Surrogate-model predictions

Fm-3m Co2MnSi(111) on Pm-3m FeCo(110) was studied in ML-predicted r2SCAN+rVV10, where its work of separation equals 4.38 J/m².
BaTe(100) (Fm-3m) covered by Pd<sub>3</sub>P<sub>2</sub>S<sub>8</sub>(0001) (P-3m1) was studied in ML-predicted r2SCAN+rVV10, where its work of separation equals 0.15 J/m².
Within ML-predicted r2SCAN+rVV10, I4/mmm In(001) on Pm-3m ZrRu(111) is found to have a work of separation of 3.5 J/m².
P-3m1 NiTe2(0001) on Pm-3m TbMg(100) was studied in ML-predicted r2SCAN+rVV10, where its work of separation equals 2.66 J/m².
RuAl(100) (Pm-3m) covered by CoPt(001) (P4/mmm) was studied in ML-predicted r2SCAN+rVV10, where its work of separation equals 4.46 J/m².
Within ML-predicted r2SCAN+rVV10, a Mo(110) coating on zinc blende-structured BN(110) (remark: this method failed its lab check) is found to have a work of separation of 2.7 J/m².
Cmcm Hf3AlN(001) on P21/m HfTe3(001) was studied in ML-predicted r2SCAN+rVV10, where its work of separation equals 2.02 J/m².
Cu<sub>2</sub>MgSiS<sub>4</sub>(010) (Pmn2<sub>1</sub>) covered by IrSi(010) (Pnma) was studied in ML-predicted r2SCAN+rVV10 (remark: this method failed a lab check: work of separation), where its work of separation equals 1.21 J/m².
Within ML-predicted r2SCAN+rVV10, BaSiO<sub>3</sub>(001) (P2<sub>1</sub>2<sub>1</sub>2<sub>1</sub>) covered by TaB(111) (Cmcm) (remark: this method failed a lab check: work of separation) is found to have a work of separation of 0.96 J/m².
Ti<sub>5</sub>Si<sub>3</sub>(10-11) (P6<sub>3</sub>/mcm) covered by LaMg<sub>3</sub>(110) (Fm-3m) was studied in ML-predicted r2SCAN+rVV10, where its work of separation equals 2.38 J/m².
I4/mmm SrGa4(112) on C2/m Al2O3(100) was studied in ML-predicted r2SCAN+rVV10 (remark: this method failed a lab check: work of separation), where its work of separation equals 0.47 J/m².
Within ML-predicted r2SCAN+rVV10, P-3m1 PtTe2(0001) on Pnma Pt2Ge3(100) is found to have a work of separation of 1.24 J/m².